Surrogate-model predictions (not calculations):

[ML-HSE06+SOC] AlP/In0.4375Al0.125Ga0.4375P heterojunction on GaP(001) (remark: this method failed a lab check): valence band offset (AlP relative to In0.4375Al0.125Ga0.4375P) = -0.7 eV
[ML-HSE06+SOC] Ga0.1875Al0.8125As/Cd0.375Mg0.625S0.1875Se0.8125 heterojunction on Zn0.625Cd0.375Se(001) (remark: this method failed a lab check): valence band offset (Al0.8125Ga0.1875As relative to Cd0.375Mg0.625S0.1875Se0.8125) = 1.2 eV
[ML-HSE06+SOC] In0.9375Al0.0625P/Al0.875Ga0.125As on In0.875Al0.125As(001) (remark: this method failed a lab check): valence band offset (In0.9375Al0.0625P relative to Al0.875Ga0.125As) = -0.2 eV
[ML-HSE06+SOC] GaSb/AlAs0.75Sb0.25 on GaSb(001) (remark: this method failed a lab check): valence band offset (GaSb relative to AlAs0.75Sb0.25) = 0.6 eV